According to ML-r2SCAN+rVV10, orthorhombic CsDyZnSe₃ [Cmcm] (remark: 4f levels left out) has a predicted band gap of 2.6 eV.
According to ML-r²SCAN, a (0001)-oriented surface of trigonal LaSiBr [P-3m1] has a WF of 4.3 eV.
At the ML-r2SCAN+rVV10 with HSE06 band edges level, the indium antimonide (110) [F-43m]/KTbS₂ (10-14) [R-3m] heterojunction (remark: 4f levels left out) shows a valence band lineup (film measured from the substrate) of 1.7 eV.
According to ML-r²SCAN, orthorhombic CsZr₃OB₃ [Pmn2₁] has a bulk modulus B0 of 80 GPa.